Please note that all values here are machine-learned estimates of the indicated method's results, not actual calculations or measurements. Some random noise has been added.

For an overlayer of Sb(0001) on TaN-terminated ε-Fe2N-type Ta2N(-12-11) with 10.8 atoms of O per square nanometre at the buried interface (remark: not checked against measurements), the relaxed separation work expected from ML-estimated DFT (r2SCAN) is 0.18 J/m^2.
In this work, the bulk-to-interface segregation energy for an interface between YGa2 (relaxed from COD 1523117) and Si(001) containing the H_i defect (remark: an idealized interface) at the ML-estimated DFT (r2SCAN) level is about -1.1 eV.
Next is Si on a host lattice site at the interface of Ge(001) with an overlayer of CoSi (FeSi type) (remark: an idealized interface), where ML-estimated DFT (r2SCAN) puts the interface segregation energy (lowest-energy interface site minus semiconductor bulk site) at 0.2 eV.
Result for TiSi-terminated Mn5Si3-type Ti5Si3(0001) covered first with 5.6 H atoms per square nanometre and then with Sc(0001) (remark: not checked against measurements), ML-estimated DFT (r2SCAN) level, separation energy per unit area (after relaxation, impurity kept on the side that minimizes the energy): about 2.53 J/m^2.
For As substituting for Si at the Ni (fcc)/Si(001) interface (remark: an idealized interface), the interface segregation energy (referenced to the dopant inside the semiconductor, negative if the best interface site attracts it) expected from ML-estimated DFT (r2SCAN) is about -0.47 eV.
The ML-estimated DFT (r2SCAN) prediction for the best-site segregation energy (interface minus semiconductor interior) of one Mn atom in an interstitial position at the plane of contact between a-HfO1.22N0.52 and SiGe(001) (remark: an idealized interface; a learned potential made the glass) is -0.9 eV.
Note that the ML-estimated hybrid DFT (HSE06) binding energy (positive if they attract) (between neutral defects) for a Zr–Zr defect pair (Zr(i)–Zr(Hf)) in zircon-type HfSiO4 is 1.3 eV.
Using ML-estimated hybrid DFT (HSE06), we find that the complex binding energy for neutral defects (positive if bound) for As on Ge's site next to interstitial Zr in zinc-blende SiGe (F-43m, an ordered alloy) is 0.5 eV.
What does ML-estimated hybrid DFT (HSE06) give for the Eb for neutral defects (isolated defects minus complex) of Ca incorporated on the Hf sublattice paired with a B interstitial defect in monoclinic hafnium oxide? 6.69 eV.
Using ML-estimated r2SCAN+rVV10, we find that the work of separation (relaxed separated slabs minus the joined interface, per unit area, with the impurity on its preferred side) for the interface between Co(0001) and molybdenum disilicide-type WSi2(001) containing 9.7e14 atoms/cm² of H (remark: this method has passed no lab check, and failed one on pairs that react) is about 2.8 J/m^2.
Using ML-estimated hybrid DFT (HSE06), we find that the association energy (neutral defects, energy cost of separating the pair) for the Br_{Ge}–Li_{Ge} center in zinc-blende SiGe (an ordered alloy) is about 3.51 eV.
The ML-estimated DFT (r2SCAN) functional places the dopant segregation energy (best interface site relative to the semiconductor interior, negative if the interface is preferred) for Sb on the Si sublattice at the NiP/Si(110) interface (remark: an idealized interface) at about -0.87 eV.
